# Machine-learning estimates for materials that may not exist (not calculations)

SrMg4ZnRu2O12 (P-3m1); ML-HSE06; predicted energy band gap: 0.14 eV
Ba2MgB6Se12 (R-3); ML-HSE06; predicted energy band gap: 3.09 eV
ScZrTcCu (P4mm); ML-r2SCAN; predicted energy band gap: 0.00 eV
HoOF (P21/c); ML-r2SCAN; average LTC at room temperature excluding isotope scattering, from r2SCAN Boltzmann transport calculations: 7.5 W/m-K
Cd2ZnTe3 (Cc), point defect Si_Cd; an ML model of the study of a defect (r2SCAN+rVV10, against HSE06's band edges) (remark: further charges may be stable); defect formation energy at mid-gap under the most favorable growth conditions: 1.49 eV
Mn3SbTe2 (Cm), point defect V_Sb^{×}, Sb-rich limit; ML-r2SCAN+rVV10; defect formation enthalpy ΔHf: 2.18 eV
Cs2SrPuO6 (Pmma); ML-r2SCAN; ΔEf: -2.36 eV/atom
La6Pd2Ga (P-6m2); ML-r2SCAN; free-carrier plasma frequency: 2.06 eV